PbZrO3/PbZr0.5Hf0.5O3 interface, pseudomorphic on SrTiO3(001) by an ML model of a dielectric-dependent hybrid+SOC (remark: this method failed a lab check) → conduction band offset ΔE_c (positive if lower in the first layer) -0.26 eV
β-Al0.25In0.5Ga1.25O3/β-Ga2O3 interface, pseudomorphic on β-Al0.5In0.5GaO3(001) by an ML model of a dielectric-dependent hybrid+SOC (remark: this method failed a lab check) → conduction band offset ΔE_c (positive if lower in the first layer) 0.05 eV
Ba0.5Sr0.5TiO3/Ba0.5Ca0.5Hf0.25Ti0.75O3 interface, pseudomorphic on Ba0.5Pb0.5TiO3(001) by an ML model of a dielectric-dependent hybrid+SOC (remark: this method failed a lab check) → conduction band offset ΔE_c (positive if lower in the first layer) 0.01 eV
KTaO3/BiGaO3 interface, pseudomorphic on AgNbO3(001) by an ML model of a dielectric-dependent hybrid+SOC (remark: this method failed a lab check) → conduction band offset ΔE_c (positive if lower in the first layer) 0.41 eV
BiYO3/Ba0.5Sr0.5ZrO3 on LaGaO3(001) by an ML model of a dielectric-dependent hybrid+SOC (remark: this method failed a lab check) → conduction band offset ΔE_c (positive if lower in the first layer) 0.37 eV
LaAl0.5Sc0.5O3/Sr0.5Ca0.5TiO3 on BiScO3(001) by an ML model of a dielectric-dependent hybrid+SOC (remark: this method failed a lab check) → conduction band offset ΔE_c (positive if lower in the first layer) -2.55 eV
NaTaO3/SrTiO3 interface, pseudomorphic on NaNbO3(001) by an ML model of a dielectric-dependent hybrid+SOC (remark: this method failed a lab check) → conduction band offset ΔE_c (positive if lower in the first layer) -0.36 eV
BaZrO3/Ba0.5Pb0.5Hf0.5Ti0.5O3 interface, pseudomorphic on Sr0.5Pb0.5Zr0.25Hf0.75O3(001) by an ML model of a dielectric-dependent hybrid+SOC (remark: this method failed a lab check) → conduction band offset ΔE_c (positive if lower in the first layer) -0.83 eV
β-Al0.75Ga1.25O3/β-Al0.5In0.25Ga1.25O3 interface, pseudomorphic on β-Al0.5Ga1.5O3(−201) by an ML model of a dielectric-dependent hybrid+SOC (remark: this method failed a lab check) → conduction band offset ΔE_c (positive if lower in the first layer) -0.35 eV
K0.5Na0.5Ta0.5Sb0.5O3/K0.5Na0.5Ta0.75Nb0.25O3 interface, pseudomorphic on SrSn0.5Ti0.5O3(001) by an ML model of a dielectric-dependent hybrid+SOC (remark: this method failed a lab check) → conduction band offset ΔE_c (positive if lower in the first layer) -1.16 eV
β-AlGaO3/β-Ga2O3 on β-Ga2O3(001) by an ML model of a dielectric-dependent hybrid+SOC (remark: this method failed a lab check) → conduction band offset ΔE_c (positive if lower in the first layer) -0.90 eV
β-In0.5Ga1.5O3/β-Ga2O3 interface, pseudomorphic on β-Ga2O3(010) by an ML model of a dielectric-dependent hybrid+SOC (remark: this method failed a lab check) → conduction band offset ΔE_c (positive if lower in the first layer) 0.50 eV
Ba0.5Pb0.5ZrO3/LaInO3 interface, pseudomorphic on Sr0.5Pb0.5HfO3(001) by an ML model of a dielectric-dependent hybrid+SOC (remark: this method failed a lab check) → conduction band offset ΔE_c (positive if lower in the first layer) 0.23 eV
β-AlGaO3/β-Al0.5In0.25Ga1.25O3 interface, pseudomorphic on β-In0.5Ga1.5O3(001) by an ML model of a dielectric-dependent hybrid+SOC (remark: this method failed a lab check) → conduction band offset ΔE_c (positive if lower in the first layer) -0.59 eV
Ba0.5Sr0.5Sn0.5Ti0.5O3/Sr0.5Pb0.5TiO3 interface, pseudomorphic on LaGa0.5Sc0.5O3(001) by an ML model of a dielectric-dependent hybrid+SOC (remark: this method failed a lab check) → conduction band offset ΔE_c (positive if lower in the first layer) -1.26 eV
Ca0.5Pb0.5HfO3/La0.5Bi0.5Lu0.5Y0.5O3 interface, pseudomorphic on LaInO3(001) by an ML model of a dielectric-dependent hybrid+SOC (remark: this method failed a lab check) → conduction band offset ΔE_c (positive if lower in the first layer) -0.54 eV